Estimated by a model fitted to DFT

[estimated r²SCAN+rVV10] TaSi2(0001) on RuGa2(001) (remark: this method failed a lab check: work of separation): ideal work of separation = 4.4 J/m2
[estimated r²SCAN+rVV10] RuGa2(010) on GeSb2Te4(0001): ideal work of separation = 1 J/m2
[estimated r²SCAN+rVV10] Tl(0001) deposited on rock salt-type KBr(110) (remark: this method failed a lab check: a work of adhesion's change between two substrates): ideal work of separation = 0.3 J/m2
[estimated r²SCAN+rVV10] Ag(111) on LaNbO4(22-1) (remark: this method failed a lab check: work of separation): ideal work of separation = 0.8 J/m2
[estimated r²SCAN+rVV10] P4132 Nb3Al2C(100) on I41md NbP(001): ideal work of separation = 4.1 J/m2
[estimated r²SCAN+rVV10] TaNi3(001) on hexagonal GaN(11-20) (remark: this method failed a lab check: work of separation): ideal work of separation = 2.4 J/m2
[estimated r²SCAN+rVV10] I4/mmm Rb2HgO2(001) on Pm-3m BaZrO3(100): ideal work of separation = 1.9 J/m2
[estimated r²SCAN+rVV10] I4/mcm Mo5Si3(101) on P42/mnm MnF2(100) (remark: this method failed a lab check: work of separation): ideal work of separation = 1.3 J/m2
[estimated r²SCAN+rVV10] Fm-3m CaF2(110) on Fm-3m K2S(110): ideal work of separation = 0.8 J/m2
[estimated r²SCAN+rVV10] Ba3SnO(100) on ZrW2(110): ideal work of separation = 2.2 J/m2
[estimated r²SCAN+rVV10] Bi(01-12) on PdHg(101): ideal work of separation = 1.3 J/m2
[estimated r²SCAN+rVV10] PdGa(100) on Nb4N5(001): ideal work of separation = 1.7 J/m2
[estimated r²SCAN+rVV10] cubic GaN(110) on HfGeTe4(010): ideal work of separation = 0.3 J/m2
[estimated r²SCAN+rVV10] Ce(001) deposited on Ga2O3(11−20) (corundum type) (remark: this method failed a lab check: a work of adhesion's change between two substrates): ideal work of separation = 3 J/m2
[estimated r²SCAN+rVV10] Li(111) on BaAgSb(0001) (remark: this method failed a lab check: work of separation): ideal work of separation = 0.9 J/m2
[estimated r²SCAN+rVV10] Fm-3m Cu(100) on Pnma K2SO4(001) (remark: this method failed a lab check: work of separation): ideal work of separation = 0.3 J/m2
[estimated r²SCAN+rVV10] PtCoO2(01-12) on LaS(100): ideal work of separation = 2.6 J/m2
[estimated r²SCAN+rVV10] HfSi(210) on BaS(100) (remark: this method failed a lab check: work of separation): ideal work of separation = 0.7 J/m2
[estimated r²SCAN+rVV10] PdGe(101) on Sr4As2O(001) (remark: this method failed a lab check: work of separation): ideal work of separation = 1.2 J/m2
[estimated r²SCAN+rVV10] Pm-3m TbHg(100) on R-3m Sr3V2O8(01-12) (remark: this method failed a lab check: work of separation): ideal work of separation = 1.5 J/m2
[estimated r²SCAN+rVV10] Ce(111) deposited on litharge-type SnO(001) (remark: this method failed a lab check: a work of adhesion's change between two substrates): ideal work of separation = 0.9 J/m2
[estimated r²SCAN+rVV10] Immm K2PtS2(011) on I-42d CdGeAs2(100): ideal work of separation = 0.5 J/m2
[estimated r²SCAN+rVV10] B6P(01-12) on monoclinic HfZrO4(102) [ferroelectric hafnia (210)]: ideal work of separation = 2.2 J/m2
[estimated r²SCAN+rVV10] PtAl(100) on Ag2O(100) (remark: this method failed a lab check: work of separation): ideal work of separation = 3.2 J/m2